Provenance: each value below was estimated by a machine-learned model emulating the named method, and none was calculated or measured. Some random noise has been added.

The entry for a single hydrogen interstitial placed at the Rh-on-Si(001) interface (remark: an idealized interface) records the surrogate r²SCAN interfacial dopant segregation energy as -0.9 eV.
Surrogate HSE puts the E_bind (positive if bound) for neutral defects for the Be-B pair (BeLa–BLa) in hexagonal lanthanum sesquioxide at 0.57 eV.
In the case of an interstitial zirconium atom at the plane of contact between a-Y0.8Ta0.2O1.7 and SiGe3(001) (remark: an idealized interface; a learned potential made the glass), the segregation energy (best interface site versus semiconductor bulk, negative values favour pile-up) from surrogate r²SCAN is -5.3 eV.
In surrogate r²SCAN, the work of separation (relaxed separated slabs minus the joined interface, per unit area, with the impurity on its preferred side) associated with W(110) on Hf-terminated SrHfO3(101) with carbon at a dose of 3.0e14 cm^-2 trapped beneath the film (remark: not checked against measurements) is 0.97 J/m2.
The surrogate HSE prediction for the association energy (neutral defects, energy cost of separating the pair) of Cr on Si's site next to interstitial Li in zinc-blende SiGe (F-43m, an ordered alloy) is about 1.3 eV.
[surrogate r²SCAN] The relaxed film-substrate work of separation for CoAl(110) on B-terminated ScB2(0001) with oxygen at 3.5 atoms per nm² between them (remark: not checked against measurements) is 2.6 J/m2.
Density functional theory with surrogate HSE puts the pairing energy for neutral defects (> 0 is attractive) for Ga on Sc's site next to Re on Sc's site in cubic Sc2O3 (Ia-3) at about 0.5 eV.
Going by surrogate HSE, the complex binding energy for neutral pair from neutral constituents (> 0 is attractive) for the complex formed by a Ca-for-Ga substitution and a Se-for-As substitution in cubic gallium(III) arsenide should be about 1.9 eV.
The surrogate r²SCAN value of the work of separation after relaxation for Cr(110) on YOF(0001) with boron at a coverage of 0.56 ML where the two meet (remark: not checked against measurements) is 0.1 J/m2.
In the surrogate HSE description of Sr on Ge's site next to Zn on Ge's site in diamond-cubic Ge (Fd-3m), the binding energy (positive if they attract) (between neutral defects) is 1.67 eV.
